Ga5P3Se3 [Cm], (101) face by ML-r²SCAN+rVV10 → E_surf 0.8 J m⁻²
Sr4Si2Ge7P16 [C2/c], (001) surface, from the bulk band edges by ML-HSE06 hybrid DFT → VBM depth below vacuum 5.0 eV